# Output of a DFT surrogate for materials that may not exist (not first-principles results)

Sr6InMg (I4/mmm) was studied in ML-DFT (r2SCAN), where its plasma frequency equals 2.84 eV.
The (230) surface plane of TmSbTeCl₂O₄ (Pmn2₁, orthorhombic) (from the bulk band edges) was studied in ML-hybrid DFT (HSE06) (remark: 4f levels left out), where its ionization energy equals 7.34 eV.
Within ML-r²SCAN+rVV10 with HSE06 band edges, NbAu₂ (112̄0)/InAlN₂ (100) [Pmc2₁] [wurtzite (11-20)] (remark: this method failed a lab check) is found to have an electron barrier of 0.58 eV.
The Fe–Ta antisite pair in TaFeC₂ (Amm2, orthorhombic) (charge: 0) was studied in ML-DFT (r2SCAN), where its energy to exchange two nearby atoms equals 2.61 eV.
MnFe₅P₈ (I4̄m2, tetragonal) was studied in ML-r²SCAN+U, where its bulk modulus equals 175 GPa.
Within ML-r²SCANh, Ga₃N₂O₂F₁₁ (C2/c, monoclinic) is found to have an estimated band gap of 4.56 eV.
Within ML-DFT (r2SCAN), ordered Li₀.₅Cs₁.₅GeO₃ (P6₃22, hexagonal) is found to have an electronic permittivity by r2SCAN of 2.88.
the amorphous Hf₀.₈Y₀.₂O₁.₉–InGaAs₂ interface was studied in ML-r²SCAN with hybrid band edges (remark: a learned potential made the glass; this method failed a lab check), where its electron barrier equals 2.87 eV.